Surrogate-model predictions

Within ML-HSE06, one Se atom in place of a host N atom and a single Mg atom replacing Si on neighbouring sites in β-Si3N4 is found to have a binding energy (positive if they attract) (Mg_Si(0) + Se_N(+1) + h⁺ → Mg_Si–Se_N(+2)) of 1.49 eV.
Within ML-predicted HSE06, a complex of a Cu_Hf substitution and a H interstitial in hafnon, HfSiO4 (remark: shallow levels aren't counted) is found to have a 0/-1 thermodynamic level below the CBM of 5.63 eV.
Within ML-HSE06, the F_i defect immediately neighbouring the Te-on-O substitution in θ-Al2O3 (remark: shallow levels aren't counted) is found to have a location of ε(+3/+2) above the valence band edge of 1.01 eV.
N interstitial [+1] in GeO2 (P3121) (α-quartz) was studied in ML-predicted HSE06, where its migration barrier equals 1.6 eV.
A vacancy of Si next to interstitial Na in silicon was studied in ML-HSE06, where its binding energy (attraction positive) for v_Si(-2) + Na_i(+1) + e⁻ → v_Si–Na_i(-2) equals 1.46 eV.
Within ML-estimated HSE06, the 1NN complex of one Mn atom in an interstitial position with Sn at a site normally held by In in zinc-blende InP is found to have a binding energy associated with Sn_In(+1) + Mn_i(0) + e⁻ → Sn_In–Mn_i(0) of 0.1 eV.
A F_As substitution paired with a Cu atom at an interstitial site in zinc-blende GaAs (F-43m) was studied in ML-estimated HSE06, where its binding energy (positive if they attract) (Fermi level at the conduction band's bottom) equals 1.58 eV.
The nearest-neighbour pair of S on the O sublattice and interstitial Ni in monoclinic HfO2 was studied in estimated HSE06 (remark: shallow levels aren't counted), where its ε(+1/0) measured down from the conduction band edge equals 2.5 eV.
A nearest-neighbor pair of a Fe interstitial and a missing Si atom in SiGe, ordered as zinc blende (the real alloy is random) was studied in ML-HSE06, where its energy released by the reaction v_Si(-1) + Fe_i(0) → v_Si–Fe_i(-1) equals 1.29 eV.
Within ML-predicted HSE06, magnesium at a silicon site paired with silicon in place of one carbon atom in 4H-SiC is found to have a binding energy (positive if they attract) (Mg_Si(-2) + Si_C(0) → Mg_Si–Si_C(-2)) of -0.3 eV.
Within estimated HSE06, a single Sn atom replacing W adjacent to the Mo_W substitutional defect in bulk 2H-WSe2 (remark: shallow levels aren't counted) is found to have a 0/-1 thermodynamic level (from VBM) of 0.33 eV.
Within ML-r2SCAN, copper hopping via vacancies in BeO (P63mc) (wurtzite, on Be's site, paired with a vacancy of Be, charge -2) is found to have a migration barrier of 1.87 eV.
Within ML-HSE06, Ba at a site normally held by Al in the first coordination shell of the Be-on-Al substitution in zinc-blende AlAs (F-43m) is found to have a neutral binding energy of 1.24 eV.
C substituting for As next to substitutional Mn on the In sublattice in In0.5Ga0.5As, with In and Ga in alternate (001) planes (the real alloy is mostly random) was studied in ML-predicted HSE06, where its binding energy evaluated at mid-gap equals -0.25 eV.
Within ML-r2SCAN, the 0 state of the Ge_Zn–V_Zn complex in ZnTe (F-43m) (zinc-blende) is found to have a migration barrier of 1.7 eV.
Within surrogate r2SCAN, Pt(i) [0] in rhombohedral YOF is found to have a migration barrier of 1.58 eV.
Interstitial Cl next to interstitial Co in rutile TiO2 was studied in ML-predicted HSE06, where its binding energy of the +1 complex equals 0.2 eV.
A copper interstitial beside barium replacing a silicon atom in quartz (SiO2) (P3221) was studied in ML-HSE06 (remark: shallow levels aren't counted), where its location of ε(-1/-3) above the valence band edge equals 7.44 eV.
A single H interstitial directly beside Re on the Ga sublattice in wurtzite GaN was studied in ML-HSE06 (remark: shallow levels aren't counted), where its transition level above valence band (0/-1) equals 3.18 eV.
Within ML-HSE06, the first-neighbour pair formed by the In_Al substitutional defect and a single C interstitial in w-AlN (remark: shallow levels aren't counted) is found to have a ε(0/-1) referenced to the valence band edge of 3.57 eV.
A complex of Cu replacing a Zr atom and Si in place of one O atom in monoclinic ZrO2 was studied in estimated HSE06, where its binding energy (positive if they attract) (Cu_Zr(-2) + Si_O(+3) → Cu_Zr–Si_O(+1)) equals 4.79 eV.
Within ML-HSE06, a vacancy of O next to interstitial Li in Cu2O (Pn-3m) (remark: shallow levels aren't counted) is found to have a +1/0 level relative to the VBM of 1.74 eV.
Substitutional Ag on the Ti sublattice diffusing with a Ti vacancy in rock-salt TiC was studied in estimated r2SCAN, where its migration barrier equals 4.17 eV.
Within ML-predicted HSE06, Re in place of one Ga atom paired with a missing Ga atom in β-Ga2O3 (remark: shallow levels aren't counted) is found to have a -1/-2 ionization level above the VBM of 3.68 eV.
A complex of Ca at a Ti site and substitutional S on the O sublattice in antiferrodistortive SrTiO3 was studied in ML-estimated HSE06 (remark: shallow levels aren't counted), where its 0/-2 level below the conduction band minimum equals 1.68 eV.
Interstitial Ru atoms in the +3 charge state in wurtzite ZnO was studied in estimated r2SCAN, where its hopping barrier for long-range diffusion equals 1.22 eV.
The nearest-neighbour configuration of Ge substituting for In and the S-on-O substitution in bixbyite In2O3 was studied in ML-predicted HSE06, where its energy lowering upon pairing, Ge_In(+1) + S_O(+6) → Ge_In–S_O(+7) equals -1.13 eV.
Within estimated HSE06, S on O's site next to interstitial Fe in InGaZnO4 (P2/m) (an ordered alloy) is found to have a charge-conserving binding energy for S_O(0) + Fe_i(+1) → S_O–Fe_i(+1) of 0.15 eV.
Within ML-r2SCAN, Cd(Ti) diffusing via V(Ti) in TiN (Fm-3m) (rock-salt) is found to have a migration energy of 3.43 eV.
Sc replacing a Mo atom beside C at a Mo site in 2H-MoS2 was studied in surrogate HSE06 (remark: shallow levels aren't counted), where its -2/-3 thermodynamic level (from VBM) equals 1.11 eV.
The nearest-neighbour pair of Se substituting for O and the P-on-Zr substitution in Hf0.5Zr0.5O2 in hafnia's polar orthorhombic form, with Hf and Zr in alternate (001) planes was studied in ML-HSE06, where its association energy for P_Zr(+1) + Se_O(+2) → P_Zr–Se_O(+3) equals 1.44 eV.
Within estimated HSE06, a nearest-neighbor pair of Lu at a La site and F replacing an O atom in hexagonal La2O3 (remark: shallow levels aren't counted) is found to have a transition level above valence band (+1/-1) of 4.98 eV.